| Crystal | Symmetry | System | Theory | Remark | Result |
|---|---|---|---|---|---|
| BaZnAg | P-4m2 | - | ML-r²SCAN+rVV10 | - | plasma frequency 3.96 eV |
| amorphous Al54Zr22Hf18Si6 oxide | - | - | ML-r²SCAN+rVV10 | a learned potential made the glass | Young's modulus 144 GPa |
| InMoIr2 | P4/mmm | - | ML-r²SCAN | - | plasma frequency 5.96 eV |
| SnGa4S7 | Pc | - | ML-r²SCAN | - | shear modulus 19.9 GPa |
| CuAgF3 | Cmcm | - | ML-r²SCAN+U | without LO-TO splitting | highest zone-center phonon 490 cm-1 |
| SnTiCl6 | R-3 | - | ML-r²SCAN+rVV10 | - | hole mass 0.99 m_e |
| face-centered cubic platinum | - | isolated Si solute atom | ML-r²SCAN | - | heat of solution from its element -1.40 eV |
| (111)-oriented RuV6Ge surface | Pm-3 | - | ML-r²SCAN | - | surface energy 2.86 J/m2 |